Surrogate-model predictions

When mobile interstitial Co in charge state +1 in SiC (P63mc) (4H) is calculated with ML-predicted r2SCAN, the migration barrier is 2.19 eV.
When N hopping via vacancies in HfO2 (Pca21) (polar orthorhombic, on O's site, paired with a vacancy of O, charge +1) is calculated with ML-predicted HSE06, the diffusion barrier is 1.26 eV.
We ran surrogate HSE06 on migration of interstitial zinc in Al2O3 (R-3c) (corundum, charge 0) and found that its energy barrier for diffusion (excluding formation) is 1.5 eV.
When Re migration by the vacancy mechanism in GaP (F-43m) (zinc-blende, on Ga's site, paired with a vacancy of Ga, charge -1) is calculated with ML-predicted HSE06, the energy barrier for diffusion (excluding formation) is 2.52 eV.
We ran ML-predicted r2SCAN on interstitial Ti diffusion in ZnO (P63mc) (wurtzite, charge 0) and found that its migration barrier is 1.17 eV.